Estimates for ideal, clean interfaces

## film of bct In(110) on monoclinic NdPO4(010)
estimated r2SCAN+rVV10 results
remark: this method failed a lab check: work of separation
work of separation: 0.38 J/m²